Estimated by a model fitted to DFT

According to ML-estimated HSE06, Zr_i^+1 in Si (Fd-3m) (diamond-cubic) has a migration barrier of 2.39 eV.

At the ML-HSE06 level, one Ca atom in place of a host Zr atom adjacent to one Mg atom in place of a host Hf atom in Hf0.5Zr0.5O2 in hafnia's polar orthorhombic form, with Hf and Zr in alternate (001) planes shows a binding energy (positive if they attract) (Ca_Zr(-2) + Mg_Hf(-2) → Ca_Zr–Mg_Hf(-4)) of -0.53 eV.

According to ML-predicted HSE06, the Cl_N substitutional defect directly beside a vacant Al site in wurtzite AlN (P63mc) has a binding energy with pair and constituents neutral of 9.5 eV.

According to surrogate HSE06, Hf on Ga's site next to Sr on Ga's site in β-Ga2O3 has a binding energy (positive if they attract) (between neutral defects) of 3.8 eV.

At the ML-predicted r2SCAN level, mobile interstitial As in the +2 charge state in SiC (P63mc) (4H) shows a migration barrier of 2.48 eV.

According to surrogate HSE06, the first-neighbour pair formed by an extra Cu atom between lattice sites and Be at an interstitial site in quartz (SiO2) (P3221) has a binding energy when E_F lies at mid-gap of 0.03 eV.

According to ML-estimated HSE06, substitutional Al on the Zr site paired with Ba substituting for Zr at nearest-neighbour distance in monoclinic ZrO2 (P21/c) has a binding energy for all-neutral constituents of 1.89 eV.

According to ML-HSE06, a carbon interstitial paired with a potassium interstitial in wurtzite ZnO (P63mc) has a neutral-state association energy of 0.38 eV.

According to ML-HSE06, a single Fe atom replacing Zn paired with substitutional Zn on the Ga site at nearest-neighbour distance in InGaZnO4 (P2/m) (an ordered alloy) has a neutral complex dissociation energy of 2.04 eV.

At the estimated HSE06 level, the P_O-O_i complex in wurtzite BeO shows a binding energy (positive if they attract) (P_O(+1) + O_i(0) → P_O–O_i(+1)) of 3.28 eV.

At the ML-estimated HSE06 level, Mg on Sn's site next to S on O's site in rutile SnO2 (remark: shallow levels aren't counted) shows a E_C − ε(0/-2) of 0.55 eV.

According to ML-estimated HSE06, substitutional aluminum on the indium sublattice next to tellurium on the oxygen site in bixbyite In2O3 (remark: shallow levels aren't counted) has a transition level above valence band (+2/0) of 1.52 eV.